Output of a DFT surrogate for real and hypothetical materials (not calculations)

At the ML-r²SCAN+U level, MoGe2SnO6 (No. 148) shows an elastic modulus c13 of 51 GPa.

At the ML-r2SCAN level, Al12V3ZnFe (No. 123) shows an elastic modulus c13 of 63 GPa.

At the ML-r²SCAN+rVV10 level, Fr4Fe2S5 (No. 2) shows an elastic modulus c13 of 14 GPa.

According to ML-r²SCAN+rVV10, YBi3Se6 (No. 11) has an elastic modulus c13 of 31 GPa.

According to ML-r²SCAN+rVV10 and r²SCAN, K2SrCa2AgSb3 (P-1) has an elastic modulus c13 of 16 GPa.

At the ML-r2SCAN level, Sc6RhBi2 (P-3m1) shows an elastic modulus c13 of 45 GPa.

At the ML-r2SCAN level, Mn7ThN2 (P4/mmm) shows an elastic modulus c13 of 55 GPa.

At the ML-r2SCAN level, Zr5VGe4Pd8 (No. 2) shows an elastic modulus c13 of 119 GPa.